Surrogate-model predictions

compound & symmetry & case & method & remark & result \\
\hline
bixbyite In2O3 & - & complex of gallium replacing an indium atom and a cobalt atom at an interstitial site & ML-predicted HSE06 & shallow levels aren't counted & +2/+1 ionization level above the VBM 2.03 eV \\
α-Al2O3 & - & Ta on Al's site next to interstitial C & surrogate HSE06 & shallow levels aren't counted & ε(+6/+4) above the valence band maximum 1.37 eV \\
β-Ga2O3 & - & 1NN complex of Na at a site normally held by Ga with the Ga vacancy & estimated HSE06 & shallow levels aren't counted & (+1/0) level measured from the valence band maximum 1.34 eV \\
3C-SiC & F-43m & C on Si's site next to Cl on C's site & ML-predicted HSE06 & shallow levels aren't counted & ε(+2/+1) referenced to the valence band edge 1.52 eV \\
wurtzite GaN & P63mc & interstitial Co atom directly beside the Zn_Ga substitutional defect & ML-predicted HSE06 & shallow levels aren't counted & transition level above valence band (+2/+1) 0.53 eV \\
monoclinic ZrO2 & P21/c & complex of tungsten replacing a zirconium atom and a N_i interstitial & ML-predicted HSE06 & shallow levels aren't counted & (-2/-3) level measured from the valence band maximum 4.96 eV \\
rhombohedral LaAlO3 & - & Br_O-C_O complex & estimated HSE06 & shallow levels aren't counted & transition level for +7/+5 relative to the VBM 1.75 eV \\
molybdenite (MoS2) & P63/mmc & C_S-Fe_i pair & ML-estimated HSE06 & shallow levels aren't counted & transition level above valence band (+1/0) 0.25 eV \\
cuprite Cu2O & - & Li interstitial beside As on the Cu site & surrogate HSE06 & shallow levels aren't counted & energy of the +2/+1 transition above the valence band top 0.31 eV \\
orthorhombic Si2N2O & - & K_Si-S_O pair & ML-predicted HSE06 & shallow levels aren't counted & +1/0 level relative to the VBM 1.82 eV \\
diamond cubic elemental silicon & Fd$\bar{3}$m, No. 227 & interstitial Fe atom neighboring an interstitial vanadium atom & ML-HSE06 & shallow levels aren't counted & trap level E$_t$ − E$_v$ (1+/0) 0.89 eV \\
monoclinic HfO2 & - & Cd_Hf-La_Hf complex & ML-estimated HSE06 & shallow levels aren't counted & transition level above valence band (-1/-3) 1.7 eV \\